# Approximate values from a learned model for real and hypothetical materials (not simulated directly)

ML-r²SCAN+rVV10 predicts that AuNa in #225 has a phonon free energy at 1000 K of -551 meV/atom. ML-r2SCAN meta-GGA gives InTiZr2 in #225 a phonon free energy at 1000 K of -436 meV/atom. ML-r2SCAN meta-GGA predicts that Sr4Zr4P6PbO28 in #148 has a phonon free energy at 1000 K of -200 meV/atom. ML-r²SCAN+U+rVV10 predicts that Mn3K2Cl8 in #66 has a phonon free energy at 1000 K of -430 meV/atom. ML-r2SCAN meta-GGA gives Cr2La2Te3S3 in #132 a phonon free energy at 1000 K of -421 meV/atom. ML-r2SCAN meta-GGA gives CdAg2S2 in P-3m1 a phonon free energy at 1000 K of -501 meV/atom. ML-r²SCAN+rVV10 gives CdSnSbAs in I4/mmm a phonon free energy at 1000 K of -515 meV/atom. ML-r2SCAN meta-GGA gives SnK3Po3 in #14 a phonon free energy at 1000 K of -598 meV/atom. ML-r2SCAN meta-GGA predicts that Ru3B in I-4 has a phonon free energy at 1000 K of -300 meV/atom. ML-r²SCAN+U gives MnGeO3 in R3c a phonon free energy at 1000 K of -193 meV/atom. ML-r2SCAN meta-GGA predicts that Ca2Pd5 in #166 has a phonon free energy at 1000 K of -447 meV/atom. ML-r2SCAN meta-GGA gives Co3MgLiH12 in #14 a phonon free energy at 1000 K of 4 meV/atom.